These calculated values have been blurred a little, so none is exact.

System: Ca on La's site next to F on O's site in rhombohedral LaAlO3 (R-3c); functional: approximate hybrid DFT (HSE06); transition level below conduction band (+1/0): 5.10 eV.
[approximate DFT (r2SCAN)] The transition level above valence band (+1/0) for a nearest-neighbor Ga_Si–Si_C pair in 4H-silicon carbide (remark: Ga_Si–Si_C(+1) can rearrange into a lower defect; Ga_Si–Si_C can rearrange into a lower defect) is 0.35 eV.
Entry for Al on Si's site next to O on C's site in 4H-SiC (P63mc): approximate hybrid DFT (HSE06) transition level below conduction band (+1/0) = about 0.6 eV.
The entry for the InP/In0.4375Al0.5625As0.625P0.375 heterojunction, pseudomorphic on InP(001) records the approximate HSE06 + SOC electron barrier from the first layer into the second as 0.3 eV.
Going by approximate hybrid DFT (HSE06), the transition level above valence band (0/-1) for a nearest-neighbor Ge_C–O_C pair in diamond (carbon) should be 4.02 eV.
Applied to a nearest-neighbor C_O–Zr_Ga pair in β-gallium(III) oxide (C2/m), approximate hybrid DFT (HSE06) gives the binding energy (positive if they attract) (between neutral defects) as 0.22 eV.
